Estimates for ideal, clean interfaces

ML-estimated r²SCAN+rVV10 gives Ba₅Nb₄O₁₅(0001) on a CaPtF₆(011̄2) substrate a work of separation of 0.55 J/m².
ML-estimated r²SCAN+rVV10 gives TaN(101̄0) (P6̄m2) on a MgMoN₂(101̄2) substrate (remark: this method failed a lab check: work of separation) a work of separation of 1.74 J/m².
ML-estimated r²SCAN+rVV10 predicts that HoRh(111) on a HfB₂(101̄1) substrate has a work of separation of 3.57 J/m².
ML-estimated r²SCAN+rVV10 predicts that InTe(111) on a Ni₂In₃(0001) substrate has a work of separation of 1.66 J/m².
ML-estimated r²SCAN+rVV10 gives WSe₂(0001) on a BaMg₂P₂(0001) substrate a work of separation of 0.44 J/m².
ML-estimated r²SCAN+rVV10 predicts that P-31c Ti6O(10-10) on Pnma YAlO3(110) (remark: this method failed a lab check: work of separation) has a work of separation of 2.61 J/m².
ML-estimated r²SCAN+rVV10 gives Cd(0001) on Mo-ended Mo3Si(110) (A15 structure) (remark: this method has passed no lab check, and failed one on pairs that react) a work of separation of 2.7 J/m².
ML-estimated r²SCAN+rVV10 predicts that ZnTe(111)B on a c-BN(111)B substrate has a work of separation of 1.2 J/m².
ML-estimated r²SCAN+rVV10 gives CuTe(001) on a NbRuSb(100) substrate (remark: this method failed a lab check: work of separation) a work of separation of 1.09 J/m².
ML-estimated r²SCAN+rVV10 gives Ta₂Ni(211) on a Ni₃Si(110) substrate a work of separation of 5.29 J/m².
ML-estimated r²SCAN+rVV10 gives R-3c Ga2O3(01-12) on R-3m BaTiF6(10-10) a work of separation of 0.74 J/m².
ML-estimated r²SCAN+rVV10 gives Pm-3m ScPt3(100) on P-3m1 Ta2C(0001) a work of separation of 6.11 J/m².